{"formula": "I4/mmm Bi2O2Se(112) on R-3m GeSb2Te4(0001)", "xc": "ML-r2SCAN+rVV10", "remark": "this method failed a lab check", "ideal work of separation [J/m^2]": 0.37}
{"formula": "TiP3TeO12 (10-11)", "sg": "R3c, no. 161", "xc": "ML-RPBE", "E_ads(O) from RPBE [eV]": 2.31}
{"formula": "ZrGe2(021)/MnO2(110)", "xc": "ML-r2SCAN+rVV10 with HSE06 band edges", "remark": "this method failed a lab check", "φBn [eV]": 0.19}
{"formula": "LiAlO2", "sg": "Pna21, no. 33", "case": "neutral O vacancy, O-rich growth conditions", "xc": "ML-r2SCAN+rVV10", "ΔEf [eV]": 6.87}
{"formula": "Sr2TiO4", "sg": "I4/mmm", "case": "(101) surface", "xc": "ML-DFT-r2SCAN", "surface energy σ [J/m^2]": 1.11}
{"formula": "adamite (Zn2(AsO4)(OH))", "xc": "ML-r2SCANh", "ε(0)": 8.0}
{"formula": "Al3GaB2", "sg": "Pn-3m, no. 224", "xc": "ML-r2SCAN, quasi-harmonic to first order", "mean linear thermal expansion coefficient at 300 K from r2SCAN [ppm/°C]": 13.5}
{"formula": "Mn2Zn3", "sg": "R-3m", "case": "(0001) surface", "xc": "ML-r2SCAN+rVV10", "work function [eV]": 4.41}
{"formula": "ZnSiP2", "sg": "I-42d, no. 122", "case": "substitutional C impurity at the P site", "xc": "ML-DFT-HSE06", "remark": "further charges may be stable", "(-1/0) acceptor level above the valence band [eV]": 0.05}
{"formula": "NbSn2Bi", "sg": "P4/nmm", "xc": "ML-r2SCAN+rVV10", "estimated electronic band gap [eV]": 0.00}
{"formula": "Sm5Pt2Bi", "sg": "I4/mcm", "case": "(310) surface", "xc": "an ML model of the study of adsorption in HSE06+D4 (starting from r2SCAN+rVV10's structures)", "adsorption energy of oxygen from HSE06 with the D4 dispersion correction [eV]": -3.38}
{"formula": "NbRh/InP(110)", "xc": "ML-DFT-r2SCAN", "interfacial energy σ [J/m^2]": 0.18}
{"formula": "Fr2RbGa3HgF14", "sg": "Fm-3m, no. 225", "xc": "ML-DFT-HSE06", "ion-clamped dielectric constant": 2.16}
{"formula": "ErCo6Ge6", "sg": "P6/mmm, no. 191", "xc": "ML-DFT-r2SCAN", "remark": "4f levels left out", "estimated electronic band gap [eV]": 0.00}
{"formula": "Sr2Zr7O16", "sg": "R-3, no. 148", "xc": "ML-DFT-r2SCAN", "isotope-pure κph at T = 300 K, averaged over directions (BTE, r2SCAN) [W/mK]": 6.0}
{"formula": "interface between Os(0001) and CaTiO3(100)", "xc": "ML-r2SCAN+rVV10", "remark": "this method failed a lab check", "ideal work of separation [J/m^2]": 1.32}
{"formula": "B4AsP3", "sg": "I-42m", "xc": "an ML model of an optimally tuned hybrid with spin-orbit coupling", "estimated electronic band gap [eV]": 1.84}
{"formula": "1L-α-In2Se3 (octahedral In down) on a Ru(0001) electrode", "xc": "ML-r2SCAN+rVV10 with HSE06 band edges", "remark": "this method failed a lab check", "φBn [eV]": -0.34}
{"formula": "Sb4ZnSe3 (111)", "sg": "Pm-3m, no. 221", "xc": "an ML model of the study of adsorption in HSE06+D4 (starting from r2SCAN's structures)", "adsorption energy of hydrogen from HSE06 with the D4 dispersion correction [eV]": 0.07}
{"formula": "AgCuSe3", "sg": "C2/c", "case": "(11-1) surface", "xc": "ML-DFT-r2SCAN", "surface energy σ [J/m^2]": 0.22}
{"formula": "P4ON6", "sg": "Pnnm", "case": "C on O's site", "xc": "ML-DFT-HSE06", "remark": "further charges may be stable", "(0/+1) donor level above the valence band [eV]": 0.55}
{"formula": "Zr3Fe2Rh", "sg": "P4/mmm, no. 123", "xc": "ML-DFT-r2SCAN", "heat of formation [eV per atom]": -0.30}
{"formula": "V(100)/SiC2N4(111) interface", "xc": "ML-r2SCAN+rVV10", "remark": "this method failed a lab check", "ideal work of separation [J/m^2]": 2.52}
{"formula": "GaAgCr2O8", "sg": "I-4", "xc": "ML-r2SCAN+U", "heat of formation [eV per atom]": -1.54}